| formula | symmetry | theory | net magnetization [T] |
|---|---|---|---|
| hexagonal NbNi9Sc2 | P63/mmc | ML-DFT-r2SCAN | 0.03 |